Surrogate-model predictions

| formula | symmetry | system | functional | remark | result |
|---|---|---|---|---|---|
| HfO2 | Pca21 | C on O's site next to W on Hf's site | ML-HSE06 hybrid DFT | - | binding energy (positive if they attract) (between neutral defects) 3.14 eV |
| GaN | - | pair made of a Ni dopant on a Ga site and interstitial Ga (Ni_Ga–Gaᵢ) | estimated HSE06 hybrid DFT | shallow levels aren't counted | transition level above valence band (+2/0) 2.62 eV |
| CdTe | - | pair made of a Cd vacancy defect and Ni in an interstitial position (Vac_Cd–Niᵢ) | ML-predicted HSE06 hybrid DFT | - | binding energy (positive if they attract) (v_Cd(-2) + Ni_i(0) → v_Cd–Ni_i(-2)) 0.36 eV |
| rutile SnO₂ | - | pair made of a Mg dopant on a Sn site and a P dopant on a Sn site (Mg_Sn–P_Sn) | surrogate HSE06 hybrid DFT | shallow levels aren't counted | transition level above valence band (0/-1) 1.09 eV |
| wurtzite AlN | P63mc | Be on Al's site next to interstitial N | ML-estimated HSE06 hybrid DFT | - | binding energy (positive if they attract) (Be_Al(-1) + N_i(-1) → Be_Al–N_i(-2)) 0.04 eV |
| hexagonal BN | - | pair made of an O dopant on a N site and a Sn dopant on a B site (O_N–Sn_B) | surrogate HSE06 hybrid DFT | shallow levels aren't counted | transition level above valence band (0/-1) 5.25 eV |
| GaAs | - | pair made of a Ti dopant on a Ga site and an As vacancy defect (Ti_Ga–Vac_As) | surrogate HSE06 hybrid DFT | - | binding energy (positive if they attract) (Ti_Ga(0) + v_As(-1) → Ti_Ga–v_As(-1)) 0.76 eV |
| anatase (TiO₂) | - | pair made of a Ti vacancy defect and C in an interstitial position (Vac_Ti–Cᵢ) | ML-estimated HSE06 hybrid DFT | shallow levels aren't counted | transition level below conduction band (+4/+2) 2.38 eV |
| ZnGaInO₄ | P2/m | pair made of a La dopant on a Ga site and a Lu dopant on an In site (La_Ga–Lu_In), an ordered alloy | surrogate HSE06 hybrid DFT | - | binding energy (positive if they attract) (La_Ga(+1) + Lu_In(0) → La_Ga–Lu_In(+1)) 0.12 eV |
| Si | - | pair made of Cu in an interstitial position and Mn in an interstitial position (Cuᵢ–Mnᵢ) | estimated HSE06 hybrid DFT | - | binding energy (positive if they attract) (Cu_i(0) + Mn_i(0) → Cu_i–Mn_i(0)) 0.87 eV |
| 2H-MoS₂ | P6₃/mmc | pair made of a Lu dopant on a Mo site and a Zr dopant on a Mo site (Lu_Mo–Zr_Mo) | ML-predicted HSE06 hybrid DFT | shallow levels aren't counted | transition level above valence band (-1/-2) 0.25 eV |
| beta-Ga2O3 | C2/m | Fe on Ga's site next to interstitial N | ML-HSE06 hybrid DFT | - | binding energy (positive if they attract) (Fe_Ga(+1) + N_i(+2) → Fe_Ga–N_i(+3)) -0.49 eV |
| rhombohedral LaAlO3 | R-3c | Y on Al's site next to a vacancy of Al | ML-estimated HSE06 hybrid DFT | - | binding energy (positive if they attract) (Y_Al(0) + v_Al(-1) → Y_Al–v_Al(-1)) 0.51 eV |
| C | Fd3̄m | pair made of substitutional In and Cr in an interstitial position (In_C–Crᵢ) | ML-estimated HSE06 hybrid DFT | - | binding energy (positive if they attract) (In_C(-1) + Cr_i(+1) → In_C–Cr_i(0)) 2.18 eV |
| MgO | - | pair made of an Y dopant on a Mg site and F in an interstitial position (Y_Mg–Fᵢ) | ML-estimated HSE06 hybrid DFT | - | binding energy (positive if they attract) (Fermi level at the valence band's top) -0.23 eV |
| β-Si₃N₄ | - | Re hopping between interstitial positions, triply positive | estimated HSE06 hybrid DFT | - | migration barrier 1.13 eV |